Surrogate-model predictions

diamond, interstitial Fe atoms carrying total charge 0
functional: estimated r2SCAN
kinetic barrier to long-range diffusion: 1.43 eV

rhombohedral YOF, interstitial Ar atoms, q = 0
functional: ML-estimated r2SCAN
kinetic barrier to long-range diffusion: 1.34 eV

ZnO, Se(i) in the 0 charge state, wurtzite
functional: ML-estimated r2SCAN
energy barrier for diffusion (excluding formation): 0.79 eV

Sc2O3 (Ia-3), Y_Sc + V_Sc complex carrying total charge -3, bixbyite
functional: ML-estimated r2SCAN
hopping barrier for long-range diffusion: 2.84 eV